# Values estimated by a neural network for materials that may not exist (not calculations)

| compound | symmetry | theory | energy of formation [eV per atom] |
|---|---|---|---|
| Ag2Au2CuMg2Pd | I4/mmm, no. 139 | ML-r²SCAN | -0.33 |
| Ir2Sn9 | P21/c, no. 14 | ML-r²SCAN | -0.13 |